Predictions of a model fitted to DFT for materials that may not exist (not first-principles results).

PtSi3 in contact with a-ZrO2 was studied in ML-r2SCAN meta-GGA (remark: a learned potential made the glass; this method failed a lab check), where its effective work function of the metal on the dielectric equals 3.87 eV.